Estimates for ideal, clean interfaces

With estimated r2SCAN+rVV10, we obtain for the Pmmn RuB2(001)/C2/c GdNbO4(010) interface (remark: this method failed a lab check: work of separation) a work of separation of 1.29 J/m².
With estimated r2SCAN+rVV10, we obtain for the Pnma IrGe(001)/P63/mmc NiSb(10-10) interface a work of separation of 1.67 J/m².
With estimated r2SCAN+rVV10, we obtain for the I4/mmm Pt2Si(100)/R-3m PdCoO2(0001) interface a work of separation of 4.21 J/m².
With estimated r2SCAN+rVV10, we obtain for the Cmcm MgTi2O5(110)/R-3c AlF3(01-12) interface a work of separation of 1.06 J/m².
Calculations on the P63/mmc La(0001)/P-3m1 Hf2N2S(0001) interface with estimated r2SCAN+rVV10 (remark: this method failed a lab check: work of separation) yield a work of separation of 2.71 J/m².
Calculations on the I4/mmm TiAl3(001)/Pm-3m Ti3AlC(100) interface with estimated r2SCAN+rVV10 yield a work of separation of 3.5 J/m².
Calculations on P6322 Ni3N(0001) on P4/mmm CoPt(001) with estimated r2SCAN+rVV10 yield a work of separation of 4.42 J/m².
With estimated r2SCAN+rVV10, we obtain for Pmmn Cu3Sn(100) on Amm2 KNbO3(010) (remark: this method failed a lab check: work of separation) a work of separation of 0.77 J/m².